Machine-learning estimates, not calculations

Within estimated r²SCAN+rVV10, Na(111) deposited on Sr3SnO(110) is found to have an ideal work of separation of 0.6 J/m².
Within estimated r²SCAN+rVV10, MgB2(10-11) deposited on MgGeP2(101) (remark: this method failed a lab check: work of separation) is found to have an ideal work of separation of 1.4 J/m².
TiSe2(0001) deposited on WC(10-10) was studied in estimated r²SCAN+rVV10, where its ideal work of separation equals 0.4 J/m².
Pnma TiSi(110) on Cmcm HfSi2(001) was studied in estimated r²SCAN+rVV10, where its ideal work of separation equals 2.4 J/m².